Estimated by a model fitted to DFT

compound & space group & system & theory & remark & result \\
\hline
cubic ZnTe & - & lanthanum–fluorine defect pair (La_{Zn}–F_{Te}) & ML-estimated DFT-HSE06 & - & binding energy (positive if they attract) (F_Te(+1) + La_Zn(+1) → F_Te–La_Zn(+2)) 0.32 eV \\
β-Ga2O3 & C2/m & interstitial Mn next to interstitial vanadium (V, which isn't a vacancy) & ML-predicted DFT-HSE06 & - & binding energy (positive if they attract) (Mn_i(+1) + vanadium_i(+2) → Mn_i–vanadium_i(+3)) -0.35 eV \\
Cu2O & Pn-3m & P on Cu's site next to Sn on Cu's site & ML-DFT-HSE06 & shallow levels aren't counted & transition level above valence band (+2/+1) 0.38 eV \\
β-Si3N4 & - & carbon–arsenic defect pair (C_{Si}–As_{N}) & estimated DFT-HSE06 & - & binding energy (positive if they attract) (As_N(+1) + C_Si(+1) → As_N–C_Si(+2)) 2.9 eV \\
monoclinic HfO2 & - & oxygen–manganese defect pair (O_{i}–Mn_{Hf}) & ML-DFT-HSE06 & - & binding energy (positive if they attract) (between neutral defects) 0.51 eV \\
wurtzite AlN & - & silver interstitial migration, q = 0 & ML-predicted DFT-r2SCAN & - & migration barrier 0.62 eV \\
zinc blende CdTe & F-43m & chlorine–bromine defect pair (Cl_{Te}–Br_{Te}) & estimated DFT-HSE06 & - & binding energy (positive if they attract) (between neutral defects) 0.1 eV \\
anatase TiO2 & - & tantalum–carbon defect pair (Ta_{Ti}–C_{O}) & surrogate DFT-HSE06 & - & binding energy (positive if they attract) (between neutral defects) 0.65 eV \\
tetragonal SnO & - & platinum interstitial migration, q = 0 & surrogate DFT-r2SCAN & - & migration barrier 0.87 eV \\
zinc blende AlAs & - & beryllium interstitial migration, q = 0 & surrogate DFT-r2SCAN & - & migration barrier 0.67 eV \\
Al2O3 & R-3c & Ta migration by the interstitial mechanism, corundum, charge +1 & surrogate DFT-r2SCAN & - & migration barrier 2.8 eV \\
rhombohedral YOF & - & silicon interstitial migration, q = +2 & ML-predicted DFT-r2SCAN & - & migration barrier 1.53 eV \\
HfSiO4 & I41/amd & Al on Si's site next to Zr on Si's site & ML-estimated DFT-HSE06 & - & binding energy (positive if they attract) (Al_Si(+1) + Zr_Si(+1) → Al_Si–Zr_Si(+2)) 0.13 eV \\
hexagonal GaN & - & vacancy–lithium defect pair (Vac_{Ga}–Li_{Ga}) & ML-estimated DFT-HSE06 & shallow levels aren't counted & transition level above valence band (-1/-2) 1.89 eV \\
ZB GaAs & - & lithium–indium defect pair (Li_{Ga}–In_{Ga}) & ML-predicted DFT-HSE06 & - & binding energy (positive if they attract) (In_Ga(0) + Li_Ga(0) → In_Ga–Li_Ga(0)) 0.05 eV \\
Si-I & - & lithium–bismuth defect pair (Li_{i}–Bi_{Si}) & estimated DFT-HSE06 & - & binding energy (positive if they attract) (Bi_Si(0) + Li_i(+1) + e⁻ → Bi_Si–Li_i(0)) 0.18 eV \\